# Approximate values from a learned model (not first-principles results)

At the ML-r2SCAN level, CeY₃PaCrO₁₂ [P1̄] shows an E(VB) − E(VB−1) of 0.09 eV.